formula, symmetry, case, theory, E_f [eV]
V4MgO10, "Amm2, #38", "neutral vacant oxygen site, O-rich", ML-r2SCAN+U, 2.73
Al3V5, "I4/mmm, #139", "neutral vacant vanadium site, V-rich", ML-r²SCAN, 1.75
InRuLa3, "Pm-3m, #221", "neutral vacant ruthenium site, Ru-rich", ML-r²SCAN, 0.92
ordered Ga0.25In0.75Sb, "P-43m, #215", "neutral vacant antimony site, Sb-rich", ML-r2SCAN+rVV10, 2.64
InSeO4F, "C2/m, #12", "neutral vacant fluorine site, F-rich", ML-r²SCAN, 3.54
NdBa2SbO6, "Fm-3m, #225", "neutral vacant neodymium site, Nd-rich", ML-r²SCAN, 12.30
Au6Pd3BiAg2La12, "Pmm2, #25", "neutral vacant gold site, Au-rich", ML-r2SCAN+rVV10, 2.01
NdPrSi2O7, "P-1, #2", "neutral vacant silicon site, Si-rich", ML-r²SCAN, 12.34